Surrogate-model predictions

## film of hexagonal WS2(0001) on cubic AgBr(100)
ML-predicted r²SCAN+rVV10 results
W_sep: 0.36 J m-2